ML estimates for possibly hypothetical materials (not first-principles results)

ML-r²SCAN run on SrRhPLa [P4/nmm] finished: minimum Drude plasma frequency over polarization directions = 1.43 eV
ML-r²SCAN run on SnP8PbO24 [P-1] finished: E_form (SOC) = -2.11 eV/atom
ML-r²SCAN run on CsCO2N6 [P2_1/c] finished: elastic stiffness C11 = 20 GPa
ML-r²SCAN run on BaSnIr4OsRh [Pmmm] finished: elastic stiffness C12 = 132 GPa
ML-r²SCAN run on La2Fe2CuSi7GeIr7 [Cmmm] finished: spectral extent of optical hyperbolicity = 0.000 eV
ML-r2SCAN+rVV10 and r2SCAN run on Cu2MgGeTe4 [I-42m] finished: elastic stiffness C13 = 43 GPa
ML-r2SCAN+rVV10 run on CsScBeTe3 [Cmcm] finished: density-of-states mass m_d* for holes = 0.71 mₑ
ML-r²SCAN run on Pd5Au [C2/m] finished: elastic stiffness C44 = 65.6 GPa
ML-r²SCAN run on Co4Pd [I4/m] finished: absorptance averaged over the solar spectrum in the opaque limit = 28.2 %
ML-r²SCAN run on Li30Zn2Fe7Sb [Amm2] finished: resistivity–mean free path product (ρλ) = 48.4 ×10⁻¹⁶ Ω m²
ML-r2SCAN+rVV10 run on Mn2SnS6 [C2/m] finished: elastic stiffness C11 = 49 GPa
ML-r²SCAN run on CaLaInPt [P4mm] finished: absorption cross section per unit volume of a small sphere in water from 700 to 1350 nm = 5.86 μm²/μm³
ML-r²SCAN run on SrTl2F8 [I-4] finished: estimated min. direct gap (incl. SOC) = 3.06 eV
ML-r²SCAN run on AgAs3O8 [C2/m] finished: elastic stiffness C11 = 128 GPa
ML-r2SCAN+rVV10 run on CsPdCl3 [C2/m] finished: mean atomic volume = 30.0 Å³ per atom
ML-r²SCAN run on Y2ScIr5Si2 [P4/mbm] finished: absorptance averaged over the solar spectrum in the opaque limit = 42.9 %